* C8H7KO2S (#14): ML-HSE06 high-frequency relative permittivity 2.9
* Ga3LaSrO7 (#35): ML-r²SCAN ε_∞ (r2SCAN) 3.4
* Ga26LaAs27 (#216): ML-r²SCAN high-frequency relative permittivity 12
* LaPS3 (#33): ML-r²SCAN ε_∞ (r2SCAN) 6.8